Properties predicted by machine learning:

With ML-r2SCAN meta-GGA, we obtain for Sr2Pd4Ga3Si [P-4m2] an unscreened plasma frequency of 4.6 eV.

With ML-RPBE, we obtain for the (001) surface of SrNiO [P4_2/mmc] a DFT (RPBE) adsorption energy for H* of 0.0 eV.

Calculations on a Tl substitutional on Pb (TlPb) in Cu2CdPbSeS3 [Cm] with ML-r²SCAN with HSE06 band edges (remark: further charges may be stable) yield a (0/-1) level relative to the valence band maximum of 0.1 eV.

Calculations on Ba3ZnO4 [Pmn21] with ML-r²SCAN+rVV10 yield a ΔH_f of -2.5 eV/atom.